Estimated by a model fitted to DFT

Compound, Method, Remark, Work of separation [J m-2]
R3m NiS(02-21) on P-3m1 MgBr2(0001), surrogate r²SCAN+rVV10, this method failed a lab check: work of separation, 0.22
TiN (100) (Fm-3m)/CsPbBr3 (100) (Pm-3m) interface, surrogate r²SCAN+rVV10, this method failed a lab check: work of separation, 0.71